Task: estimate the ML-r2SCAN meta-GGA result for Ti-P-Al glass (24 at.% P and 14 at.% Al, balance Ti) (remark: a learned potential made the glass).
Answer: density 4.35 g/cm³

Q: What does ML-r2SCAN meta-GGA give for Zn2TaC (space group R3m)?
A: The estimated band gap is 0.00 eV.

Q: What does ML-r2SCAN meta-GGA give for Na₁₂Be₃Zn₉CuAs₃ (space group C2/m)?
A: The estimated band gap is 0.00 eV.

Task: estimate the ML-r2SCAN meta-GGA result for Ca₃TmRh₈ (space group R3m).
Answer: bulk modulus 146 GPa

Q: What does ML-r2SCAN meta-GGA give for Fe₃Ti in contact with amorphous Al₂O₃, with 2 O/nm² at the interface (remark: a learned potential made the glass)?
A: The unrelaxed work of separation is 2.81 J/m².

Task: estimate the ML-r2SCAN+rVV10 result for Rh(111) bonded to Ti-terminated Ti₂AlC(0001) (211 MAX type) (remark: this method failed a lab check).
Answer: work of separation 6.28 J/m²

Q: What does ML-r2SCAN+D3 give for amorphous As19Ga14Ge10Te31Se26 (remark: a learned potential made the glass)?
A: The formation energy is -0.14 eV/atom.

Q: What does ML-RPBE give for the (10-17) surface of Zr2TiVN4 (space group R-3m)?
A: The adsorption energy of N by RPBE is -0.05 eV.

Q: What does ML-r2SCAN+rVV10 give for Cs7ZnInSnTe8 (space group I-42m)?
A: The mean lattice thermal conductivity with one isotope of each element at 300 K by the Boltzmann equation in r2SCAN is 0.35 W/(m K).

Q: What does ML-r2SCAN meta-GGA give for a (111)-oriented La₃InO₆ surface (space group Ia3̄)?
A: The ionization energy is 5.13 eV.

Task: estimate the ML-r2SCAN meta-GGA result for Ra3InNb2O9 (space group P-3m1).
Answer: estimated band gap 0.00 eV

Q: What does ML-r2SCAN+U give for ZnNi₂O₄ (space group I4₁/a)?
A: The mean electron mass is 1.27 m_e.

Task: estimate the ML-r2SCAN meta-GGA result for Ti₂₆.₂Si₁₁.₂O₃₇.₅N₂₅ glass (remark: a learned potential made the glass).
Answer: formation energy -2.10 eV/atom

Q: What does ML-r2SCAN+rVV10 with HSE06 band edges give for 1L-ZrSe₂ contacted by Ag(111) (remark: this method failed a lab check)?
A: The electron barrier is 0.21 eV.

Q: What does ML-HSE06 hybrid DFT give for Cs₂SiSnTe₂Se₂ (space group P2₁/c)?
A: The estimated band gap is 2.29 eV.

Task: estimate the ML-r2SCAN meta-GGA result for Sr₆AlN₅ (space group P6₃/mcm).
Answer: static permittivity 14.9